Q: What does ML-r2SCAN give for K5Ho4Ge4O16F (I-4) (at 300 K)?
A: The isotopically pure lattice thermal conductivity is 2.36 W/(m K).

Task: estimate the ML-r2SCAN result for Pb2Fe2OSe2 (I4/mmm) (at 300 K).
Answer: isotopically pure lattice thermal conductivity 1.64 W/(m K)

Task: estimate the ML-r2SCAN result for MgBeGeSe₂O₂ (C2/c) (at 300 K).
Answer: isotopically pure lattice thermal conductivity 7.1 W/(m K)

Task: estimate the ML-r2SCAN result for Li4PbO4 (Cmcm) (at 300 K).
Answer: isotopically pure lattice thermal conductivity 6.3 W/(m K)

Task: estimate the ML-r2SCAN result for SrCaSi (P4̄3m).
Answer: average lattice thermal conductivity κL at room temperature without isotope scattering (Boltzmann transport equation, r2SCAN) 3.20 W/(m K)

Task: estimate the ML-r2SCAN result for HfO(NO₃)₂ (P1̄) (at 300 K).
Answer: isotopically pure lattice thermal conductivity 1.02 W/(m K)

Task: estimate the ML-r2SCAN result for Mg₃Mo₇O₂₄ (Pc) (at 300 K).
Answer: isotopically pure lattice thermal conductivity 1.12 W/(m K)

Q: What does ML-r2SCAN give for Ba24ZrMo7O48 (P1) (temperature: 300)?
A: The average lattice thermal conductivity κL at room temperature without isotope scattering (Boltzmann transport equation, r2SCAN) is 0.90 W/(m K).

Q: What does ML-r2SCAN+rVV10 give for Pm2Bi3SbSe7S4 (P2221)?
A: The average lattice thermal conductivity κL at room temperature without isotope scattering (Boltzmann transport equation, r2SCAN) is 0.66 W/(m K).

Task: estimate the ML-r2SCAN result for SrTi₂SnO₆ (Fm3̄m) (at 300 K).
Answer: isotopically pure lattice thermal conductivity 2.93 W/(m K)

Task: estimate the ML-r2SCAN+U result for NaSn(SO₄)₂ (P3̄) (at 300 K).
Answer: isotopically pure lattice thermal conductivity 0.99 W/(m K)

Task: estimate the ML-r2SCAN result for La₂Cl₃F₃ (Pnma) (temperature: 300).
Answer: average lattice thermal conductivity κL at room temperature without isotope scattering (Boltzmann transport equation, r2SCAN) 1.70 W/(m K)

Task: estimate the ML-r2SCAN result for BeZnSi₂As₄ (I4̄) (at 300 K).
Answer: isotopically pure lattice thermal conductivity 41 W/(m K)

Q: What does ML-r2SCAN give for Ni₄FeO₅ (I4/m)?
A: The average lattice thermal conductivity κL at room temperature without isotope scattering (Boltzmann transport equation, r2SCAN) is 21.2 W/(m K).

Task: estimate the ML-r2SCAN+rVV10 result for Zn₂NiSe₃ (Cc).
Answer: average lattice thermal conductivity κL at room temperature without isotope scattering (Boltzmann transport equation, r2SCAN) 9.4 W/(m K)

Task: estimate the ML-r2SCAN result for NaRhSiO₄ (Pmmn).
Answer: average lattice thermal conductivity κL at room temperature without isotope scattering (Boltzmann transport equation, r2SCAN) 14.2 W/(m K)

Q: What does ML-r2SCAN give for Sm₂HfHgS₆ (C2/m)?
A: The average lattice thermal conductivity κL at room temperature without isotope scattering (Boltzmann transport equation, r2SCAN) is 1.76 W/(m K).

Task: estimate the ML-r2SCAN+U result for NaMn2FeO6 (P213) (at 300 K).
Answer: isotopically pure lattice thermal conductivity 9.3 W/(m K)

Task: estimate the ML-r2SCAN+rVV10 result for Na₂S₅ (Pnma) (temperature: 300).
Answer: average lattice thermal conductivity κL at room temperature without isotope scattering (Boltzmann transport equation, r2SCAN) 0.83 W/(m K)

Task: estimate the ML-r2SCAN result for Ca2RuO4 (P21/c) (at 300 K).
Answer: isotopically pure lattice thermal conductivity 3.9 W/(m K)

Task: estimate the ML-r2SCAN result for Na3Pb2PaSe6 (C2/m) (at 300 K).
Answer: isotopically pure lattice thermal conductivity 1.14 W/(m K)

Task: estimate the ML-r2SCAN result for RaCa2Y6O12 (P-6).
Answer: average lattice thermal conductivity κL at room temperature without isotope scattering (Boltzmann transport equation, r2SCAN) 3.4 W/(m K)

Q: What does ML-r2SCAN+rVV10 give for NaLaTe₂ (R3̄m) (at 300 K)?
A: The isotopically pure lattice thermal conductivity is 2.23 W/(m K).

Task: estimate the ML-r2SCAN result for ZnFeON (Pca2₁) (at 300 K).
Answer: isotopically pure lattice thermal conductivity 25.9 W/(m K)

Task: estimate the ML-r2SCAN result for AlTiVO₄ (Imma) (at 300 K).
Answer: isotopically pure lattice thermal conductivity 27.1 W/(m K)

Task: estimate the ML-r2SCAN result for In₂GaP₃ (I4̄m2).
Answer: average lattice thermal conductivity κL at room temperature without isotope scattering (Boltzmann transport equation, r2SCAN) 45 W/(m K)

Q: What does ML-r2SCAN give for In8Cu3Ag3SeS13 (R-3) (at 300 K)?
A: The isotopically pure lattice thermal conductivity is 0.94 W/(m K).

Q: What does ML-r2SCAN give for CuAu₂PSe₄ (P1) (at 300 K)?
A: The isotopically pure lattice thermal conductivity is 0.65 W/(m K).

Q: What does ML-r2SCAN give for Mg₂Zn₃HgS₆ (P2₁) (at 300 K)?
A: The isotopically pure lattice thermal conductivity is 3.5 W/(m K).

Q: What does ML-r2SCAN+rVV10 give for LaGaSe2 (Pm)?
A: The average lattice thermal conductivity κL at room temperature without isotope scattering (Boltzmann transport equation, r2SCAN) is 3.6 W/(m K).

Task: estimate the ML-r2SCAN result for MgBe₇Zn₃S₁₁ (P1) (at 300 K).
Answer: isotopically pure lattice thermal conductivity 18.4 W/(m K)

Q: What does ML-r2SCAN+rVV10 give for SrI₂ (P3̄m1)?
A: The average lattice thermal conductivity κL at room temperature without isotope scattering (Boltzmann transport equation, r2SCAN) is 1.58 W/(m K).